Machine-learning estimates, not calculations

Calculations on the nearest-neighbour configuration of one Na atom in place of a host Ga atom and a single Mg atom replacing In in InGaZnO4 [P2/m] (an ordered alloy) with ML-HSE06 (remark: shallow levels aren't counted) yield a transition level above valence band (0/-1) of 0.79 eV.
Calculations on a nearest-neighbor pair of Si substituting for C and Bi at a Si site in 4H-SiC [P63mc] with ML-estimated HSE06 (remark: shallow levels aren't counted) yield a +2/+1 charge-state transition energy above the VBM of 0.08 eV.
Calculations on a complex of substitutional Ta on the Hf site and Ti occupying one Hf site at nearest-neighbour separation in o-HfO2 [Pca21] with surrogate HSE06 (remark: shallow levels aren't counted) yield a position of the -2/-3 level above the VBM of 5.43 eV.
With ML-HSE06, we obtain for the Al_Si-O_i pair in α-quartz SiO2 (remark: shallow levels aren't counted) a (+1/0) level measured from the valence band maximum of 1.15 eV.
Calculations on Cl on C's site next to S on C's site in C [Fd-3m] with surrogate HSE06 (remark: shallow levels aren't counted) yield a transition level above valence band (+1/0) of 2.57 eV.